According to ML-r²SCAN, the BaYBO<sub>4</sub> (10-1) surface (space group P2<sub>1</sub>/m, no. 11) (from the bulk band edges) has an IP of 4.60 eV.
According to ML-r²SCAN, the BiSbO<sub>2</sub>S (010) surface (space group Cmc2<sub>1</sub>, no. 36) (from the bulk band edges) has an IP of 5.71 eV.